ML-HSE06 with spin–orbit coupling predicts that the In₀.₇₅Ga₀.₂₅As₀.₉₃₇₅Sb₀.₀₆₂₅–GaAs₁₋ₓSbₓ (x = 0.1875) heterointerface grown on In₀.₂₅Al₀.₇₅As(001) (remark: this method failed a lab check) has a conduction band discontinuity ΔEc (positive if higher in GaAs₀.₈₁₂₅Sb₀.₁₈₇₅) of 0.45 eV.